Output of a DFT surrogate (not first-principles results)

| Formula | Method | Result |
|---|---|---|
| orthorhombic dicalcium silicate (010)/tetragonal germanium dioxide (100) interface | ML-r²SCAN+rVV10 with HSE06 band edges | CBM of Ca₂SiO₄ relative to GeO₂ 2.94 eV |
| monoclinic magnesium metagermanate (110)/cubic hafnium oxide (111) interface | ML-r²SCAN+rVV10 with HSE06 band edges | CBM of MgGeO₃ relative to HfO₂ -1.28 eV |
| F-43m CdS(110) on P4/nmm SnO(001) | ML-r²SCAN+rVV10 with HSE06 band edges | CBM of CdS relative to SnO 0.44 eV |
| tetragonal Zr₃GeO₈(001)/rhombohedral molybdenum disulfide (0001) interface | ML-r²SCAN+rVV10 with HSE06 band edges | CBM of Zr₃GeO₈ relative to MoS₂ 1.33 eV |
| cubic sodium chloride (100)/cubic ScPdSb(100) interface | ML-r²SCAN+rVV10 with HSE06 band edges | CBM of NaCl relative to ScPdSb 0.88 eV |
| trigonal magnesium chloride (0001)/half-Heusler YNiSb(110) interface | ML-r²SCAN+rVV10 with HSE06 band edges | CBM of MgCl₂ relative to YNiSb 0.80 eV |
| tetragonal barium orthostannate (001)/tetragonal InGaP₂(112) [zincblende (110)] interface | ML-r²SCAN+rVV10 with HSE06 band edges | CBM of Ba₂SnO₄ relative to InGaP₂ 0.78 eV |
| orthorhombic osmium diphosphide (010)/trigonal zirconium disulfide (0001) interface | ML-r²SCAN+rVV10 with HSE06 band edges | CBM of OsP₂ relative to ZrS₂ -0.08 eV |
| orthorhombic aluminum tetraoxycarbide (010)/cubic gallium antimonide (110) interface | ML-r²SCAN+rVV10 with HSE06 band edges | CBM of Al₄CO₄ relative to GaSb 1.17 eV |
| P63/mmc BaAgSb(0001) on Cmcm Ta3N5(110) | ML-r²SCAN+rVV10 with HSE06 band edges | CBM of BaAgSb relative to Ta₃N₅ 0.56 eV |
| orthorhombic tantalum(V) nitride (001)/hexagonal gallium nitride (101̄0) interface, lattice match 2 | ML-r²SCAN+rVV10 with HSE06 band edges | CBM of Ta₃N₅ relative to GaN -0.72 eV |
| Fm-3m PbSe(110) on Fm-3m Mg2Si(110) | ML-r²SCAN+rVV10 with HSE06 band edges | CBM of PbSe relative to Mg₂Si -0.68 eV |
| R-3c Ba3W2O9(11-20) on I41/a BaWO4(001) | ML-r²SCAN+rVV10 with HSE06 band edges | CBM of Ba₃W₂O₉ relative to BaWO₄ 0.05 eV |
| rhombohedral cadmium cyanamide (011̄2)/orthorhombic TaVO₅(010) interface | ML-r²SCAN+rVV10 with HSE06 band edges | CBM of CdCN₂ relative to TaVO₅ 2.51 eV |
| trigonal beryllium fluoride (101̄0)/orthorhombic ruthenium diphosphide (010) interface, lattice match 2 | ML-r²SCAN+rVV10 with HSE06 band edges | CBM of BeF₂ relative to RuP₂ 4.36 eV |
| tetragonal zinc fluoride (100)/trigonal silica(011̄1) interface | ML-r²SCAN+rVV10 with HSE06 band edges | CBM of ZnF₂ relative to SiO₂ -2.49 eV |